Machine-learning estimates, not calculations

With surrogate r²SCAN+rVV10, we obtain for a tetragonal Nb₃B₂(110)/tetragonal iridium oxide (100) stack a work of separation of 5.68 J/m2. With surrogate r²SCAN+rVV10, we obtain for a hexagonal Pt₂B(0001)/rhombohedral cesium germanium iodide (112̄0) stack (remark: this method failed a lab check: work of separation) a work of separation of 1.13 J/m2. With surrogate r²SCAN+rVV10, we obtain for Pm-3m Cu3Au(111) on P6/mmm ScB2(10-11) a work of separation of 3.02 J/m2. Calculations on I4/m Nb4N5(001) on P4132 Ta3Al2C(100) with surrogate r²SCAN+rVV10 yield a work of separation of 3.63 J/m2. Calculations on a hexagonal cobalt(101̄1)/hexagonal boron nitride (0001) stack with surrogate r²SCAN+rVV10 (remark: this method failed a lab check: work of separation) yield a work of separation of 0.36 J/m2. With surrogate r²SCAN+rVV10, we obtain for R-3m Y2C(0001) on Pmn21 Cu2CdSiS4(010) (remark: this method failed a lab check: work of separation) a work of separation of 1.94 J/m2. With surrogate r²SCAN+rVV10, we obtain for a cubic TiIr₃(100)/cubic TmAu(100) stack a work of separation of 4.43 J/m2. Calculations on I4/m Nb4N5(001) on I4/mmm OsAl2(001) with surrogate r²SCAN+rVV10 (remark: this method failed a lab check: work of separation) yield a work of separation of 2.36 J/m2. With surrogate r²SCAN+rVV10, we obtain for a cubic YbIn(110)/monoclinic CuAl(101̄) stack a work of separation of 2.2 J/m2. With surrogate r²SCAN+rVV10, we obtain for a cubic lanthanum monotelluride (100)/cubic sodium fluoride (100) stack (remark: this method failed a lab check: work of separation) a work of separation of 0.49 J/m2. With surrogate r²SCAN+rVV10, we obtain for a triclinic magnesium pyrovanadate (001)/cubic zinc telluride (110) stack a work of separation of 0.29 J/m2. Calculations on Cmcm Hf3AlN(021) on P-6m2 NbN(10-12) with surrogate r²SCAN+rVV10 yield a work of separation of 4.35 J/m2. Calculations on P42/mnm Ti2N(210) on P63/mmc PtSb(10-10) with surrogate r²SCAN+rVV10 yield a work of separation of 3.19 J/m2. Calculations on iridium(001) in contact with titanium dioxide (001) (anatase type) with surrogate r²SCAN+rVV10 (remark: this method failed a lab check: a work of adhesion's change between two substrates) yield a work of separation of 1.77 J/m2. With surrogate r²SCAN+rVV10, we obtain for a hexagonal palladium silicide (112̄1)/cubic HfMo₂(111) stack a work of separation of 4.56 J/m2. With surrogate r²SCAN+rVV10, we obtain for a cubic HfRu(110)/orthorhombic BaAu₂P₄(001) stack (remark: this method failed a lab check: work of separation) a work of separation of 3.18 J/m2. With surrogate r²SCAN+rVV10, we obtain for a tetragonal zirconium monosulfide (001)/orthorhombic palladium disulfide (001) stack (remark: this method failed a lab check: work of separation) a work of separation of 0.52 J/m2. With surrogate r²SCAN+rVV10, we obtain for a hexagonal magnesium diboride (101̄1)/orthorhombic gallium(100) stack a work of separation of 1.83 J/m2. With surrogate r²SCAN+rVV10, we obtain for a cubic platinum(100)/cubic gold(110) stack a work of separation of 3.3 J/m2. With surrogate r²SCAN+rVV10, we obtain for a hexagonal copper(II) sulfide (0001)/hexagonal Ti₂AlN(0001) stack a work of separation of 4.84 J/m2. Calculations on a cubic V₃Sn(110)/hexagonal rhenium(101̄0) stack with surrogate r²SCAN+rVV10 yield a work of separation of 5.94 J/m2. With surrogate r²SCAN+rVV10, we obtain for a cubic niobium monoxide (100)/cubic iridium(100) stack a work of separation of 5.81 J/m2. Calculations on R-3m RbDyO2(0001) on P-3m1 La2O3(0001) with surrogate r²SCAN+rVV10 yield a work of separation of 0.23 J/m2. With surrogate r²SCAN+rVV10, we obtain for an orthorhombic dicobalt silicide (100)/cubic aluminum arsenide (100) stack (remark: this method failed a lab check: work of separation) a work of separation of 3.21 J/m2.